| formula | symmetry | functional | hydrostatic bulk modulus [GPa] |
|---|---|---|---|
| tetragonal BaPr2P | No. 119 | ML-r2SCAN+rVV10 | 27 |
| tetragonal TaNi14Cu | No. 123 | ML-DFT-r2SCAN | 217 |
| orthorhombic Ni6GaTe2 | No. 65 | ML-DFT-r2SCAN | 99 |
| Sc2PdAl8 | P4/mmm | ML-DFT-r2SCAN | 99 |